Estimated by a model fitted to DFT

* ZB InP, Ag–Ta complex (AgIn–TaIn): surrogate hybrid DFT (HSE06) binding energy for Ag_In (q = -1) + Ta_In (q = +2) → (Ag_In–Ta_In) (q = +1) (energy released on pairing) 0.72 eV
* diamond cubic Si [Fd-3m, no. 227], Te–Cu complex (Te_Si–Cu_i): ML-hybrid DFT (HSE06) binding energy for neutral defects (energy released on pairing) 0.61 eV